# Values estimated by a neural network for materials that may not exist (not first-principles results)

Calculations on Ba3SrMg2Mo2O12 (#51) (T = 300 K) with ML-r²SCAN yield an isotope-pure lattice thermal conductivity (LTC) of 3.1 W/(m·K).
Calculations on PbSe2O5 (#2) (T = 300 K) with ML-r²SCAN yield an isotope-pure lattice thermal conductivity (LTC) of 0.9 W/(m·K).
Calculations on BaSiS3 (P21/c) (at 300 K) with ML-r2SCAN+rVV10 yield an isotope-pure lattice thermal conductivity (LTC) of 0.9 W/(m·K).
Calculations on CdZnSeS (#31) (T = 300 K) with ML-r2SCAN+rVV10 yield an isotope-pure lattice thermal conductivity (LTC) of 7 W/(m·K).
With ML-r²SCAN, we obtain for Sr3BeCr6Cu2O24 (I-4m2) (at 300 K) an isotope-pure lattice thermal conductivity (LTC) of 1.1 W/(m·K).
Calculations on Ra2La3Bi11S3O20 (#2) (T = 300 K) with ML-r²SCAN yield an isotope-pure lattice thermal conductivity (LTC) of 1.0 W/(m·K).
Calculations on NiAs2W4O17 (#189) (T = 300 K) with ML-r2SCAN+U yield an isotope-pure lattice thermal conductivity (LTC) of 4 W/(m·K).
With ML-r2SCAN+U, we obtain for Sr3MnNb2O9 (#15) (T = 300 K) an isotope-pure lattice thermal conductivity (LTC) of 2.0 W/(m·K).